A fitted model's guesses for known or invented materials

Formula; Space group; Functional; Result
CsPFeBr6; P312, No. 149; ML-r²SCAN+U+rVV10; distance to the next valence band of its spin 0.194 eV
Hf2Os3; I4/mmm, No. 139; ML-DFT-r2SCAN; size of the spin polarisation at Fermi level 1.6 %